Estimates, from a fitted model

# ML-estimated forbidden gap [electron volts]
BaMg1.73Zn0.27As2 is 1.4
EuFe2O3 is 0.9
EuBiAs2O8 is 3.1
NaLaO2 is 5.2
Sr0.0906Ba1.7214H2.618Br is 3.1
Sr0.05Ca2.95B0.92O0.06Sb is 0.9
Be2Si0.92Ge0.08O4 is 8.1
DyP0.05V0.95O4 is 3.7
B2Hf2O7 is 6.0
Zn0.54Mg0.46WO4 is 4.0
RbBeSbS3 is 2.5
Ir6Sb32S21 is 0.73
CaTl2H12S2O14 is 5.0
Cs2Hg2ZnBr8 is 3.2
Ba9Ag2SnSe10S2 is 2.1
LiNd3GeTe7 [P63] is 1.0
Tb(TlTe)3 is 0.71
Fe2Te3O8 is 2.7
LiCeO3 is 3.1
Rb2TeF6 [Fm-3m] is 4.8
Ca2CoSbO6 is 1.9
Ca2Pr6Fe3Bi2O12 is 0.9
CsLi5Te3 is 3.0
Sm1.95Eu0.05O3 is 5.1